# ML estimates

We ran ML-r²SCAN on an ordered Na0.75Li0.25NbO3(14-50) slab (R-3) and found that its valence band maximum below the vacuum level is 6.87 eV.

When AlZnInCo5O12 (C222) is calculated with ML-r²SCAN, the bulk modulus B0 is 193 GPa.

When Li(P3)2 (Fddd) is calculated with ML-DD-RSH-CAM with spin-orbit coupling, the predicted band gap Eg is 1.93 eV.

When barium vacancy (v_Ba) diffusion in Ba2V3O9 (P21) (ion charge: 2, path: the easiest) is calculated with ML-r²SCAN+U on a learned potential's paths, the activation barrier for hopping is 1.25 eV.